These calculated values have been blurred a little, so none is exact

At the approximate HSE06 level, the Li_Al-O_N complex in wurtzite AlN shows a fixed-charge binding energy for Li_Al(-1) + O_N(+1) → Li_Al–O_N(0) of 1.62 eV.
According to approximate HSE06, a nearest-neighbor pair of a Sn atom occupying a C site and substitutional Be on the C sublattice in C in Fd-3m has a defect-pair binding energy for Be_C(-2) + Sn_C(0) → Be_C–Sn_C(-2) of -0.83 eV.
According to approximate HSE06, F occupying one O site and an empty Al lattice site on neighbouring sites in rhombohedral LaAlO3 (remark: the host may rearrange around F_O–v_Al(0)) has a binding energy (positive if they attract) (between neutral defects) of 5.13 eV.
At the approximate HSE06 level, a vacancy on the O site beside Na at a Zn site in zincite (ZnO) (remark: a level of Na_Zn may be missing) shows a binding energy (Fermi level at the conduction band's bottom) of 0.16 eV.